Estimated by a model fitted to DFT

cubic Nb3Au(100) on a tetragonal AgYTe2(001) substrate was studied in ML-estimated r2SCAN+rVV10 (remark: this method failed a lab check: work of separation), where its ideal work of separation (W_sep) equals 1.84 J/m^2.
cubic V3Sb(111) on a tetragonal ZrSiO4(100) substrate was studied in ML-estimated r2SCAN+rVV10 (remark: this method failed a lab check: work of separation), where its ideal work of separation (W_sep) equals 1.56 J/m^2.
Fm-3m ScB12(110) on Cmcm Pd3S(110) was studied in ML-estimated r2SCAN+rVV10, where its ideal work of separation (W_sep) equals 3.27 J/m^2.
Within ML-estimated r2SCAN+rVV10, cubic Cu(111) on a trigonal AlPO4(0001) substrate (remark: this method failed a lab check: work of separation) is found to have an ideal work of separation (W_sep) of 1.08 J/m^2.